Throughout this document, values are a machine-learned model's estimates of what the named functional would produce, not calculations or measurements. Some random noise has been added.

[ML-r2SCAN] The relaxed work of separation (impurity left on the energetically preferred surface) for the Cr(110)/baddeleyite-type ZrO2(111) stack with H at a dose of 6.1e14 cm^-2 between the layers (remark: not checked against measurements) is 1.45 J/m2.
For lithium niobate-type LiTaO3(11-20) covered first with Mg at a dose of 4.9e14 cm^-2 and then with TiN(001) (remark: not checked against measurements), the ML-r2SCAN relaxed interfacial work of separation is 0.9 J/m².
For a system consisting of substitutional Ga at the Ge(001) face beneath a layer of Y3Si5 (remark: an idealized interface), the ML-r2SCAN interface segregation energy (lowest-energy interface site minus semiconductor bulk site) is about -0.45 eV.
The ML-r2SCAN+rVV10 prediction for the relaxed work of separation (impurity left on the energetically preferred surface) of Al(001) on Ti-ended TiB2(0001) (aluminium diboride structure) with O at a dose of 2.1e14 cm^-2 where the two meet (remark: this method has passed no lab check, and failed one on pairs that react) is 3.5 J/m².
For a system consisting of a complex of Sn on the Ga sublattice and substitutional Bi on the P site at nearest-neighbour separation in GaP (F-43m) (remark: all defects neutral), the ML-HSE06 defect-defect binding energy is about 0.01 eV.
[ML-HSE06] The binding energy for one Mo atom in an interstitial position in the first coordination shell of the Ag_i defect in litharge-type SnO (remark: all defects neutral) is 0.0 eV.
Turning to the In(101)/CoSi2(110) (fluorite structure) junction incorporating 5.0e14 Cl atoms per square centimetre (remark: not checked against measurements), the ML-r2SCAN separation energy per unit area (after relaxation, impurity kept on the side that minimizes the energy) amounts to 0.7 J/m2.
In ML-r2SCAN+rVV10, the work of separation (relaxed, with the impurity staying on whichever surface gives the lower energy) associated with Hf-ended aluminium diboride-type HfB2(0001) covered first with Mn at a dose of 1.0e15 cm^-2 and then with Cu(111) (remark: this method has passed no lab check, and failed one on pairs that react) is 3.43 J/m².
The pair dissociation energy (energy needed to split the neutral pair into isolated neutral defects) for monolayer WSe2 with an adsorbed Mo atom sitting right next to a single Mg atom replacing W, according to ML-HSE06, is 2.5 eV.
Next is an interface holding 1/3 ML of C between Au(111) and HfO2(-111) (baddeleyite structure) (remark: not checked against measurements), where ML-r2SCAN puts the relaxed film-substrate work of separation at about 0.05 J/m2.
Our ML-HSE06 estimate of the pair binding energy (neutral charge states, negative if unbound) for the 1NN complex of a single Re atom replacing Sr with the Ag interstitial in tetragonal SrTiO3 is 3.2 eV.
For a layer of Pt(001) on a substrate of delafossite-type PtCoO2(01-12) with 5.8 atoms/nm² of C sandwiched between them (remark: not checked against measurements), the ML-r2SCAN relaxed film-substrate work of separation is 1.4 J/m².
For the Ag(001)/Sr-ended orthorhombic perovskite-type SrHfO3(010) interface after the addition of 10.5 atoms/nm² of B (remark: this method failed a lab check: a work of adhesion's change between two substrates), ML-r2SCAN+rVV10 gives the work of separation as about 1.5 J/m2.
Note on the W_i defect bound to a vacancy with three N on neighbouring lattice sites in Si (remark: all defects neutral): stepwise interstitial binding energy with ML-HSE06 is about 0.12 eV.
In the case of As substituting for Si immediately neighbouring Ag at an interstitial site in silicon, the association energy (energy released on pairing, with all species neutral) from ML-HSE06 is 0.14 eV.
Note that the ML-r2SCAN film-substrate work of separation (including relaxation, with the impurity remaining on the surface where it is more stable) for K2NiF4-type Sr2TiO4(001) coated with Rh(111), with S at 0.54 monolayer coverage at the boundary (remark: not checked against measurements) is 0.2 J/m2.
ML-r2SCAN predicts the interface segregation energy (lowest-energy interface site minus semiconductor bulk site) for the amorphous Ho2Si2O7/Si(001) heterointerface hosting Na at an interstitial site (remark: an idealized interface; a learned potential made the glass) to be -4.34 eV.
In this work, the binding energy (separated minus paired, all defects neutral) for one Mo atom in place of a host Hf atom adjacent to one N atom in an interstitial position in HfSiO4 at the ML-HSE06 level is 2.14 eV.
